Estimated by a model fitted to DFT

[ML-predicted HSE06] molybdenite (molybdenum disulphide) (P6₃/mmc), selenium dopant on a sulfur site neighboring a germanium dopant on a molybdenum site (Se(S)–Ge(Mo)): binding energy (positive if they attract) (Ge_Mo(-2) + Se_S(0) → Ge_Mo–Se_S(-2)) = -0.05 eV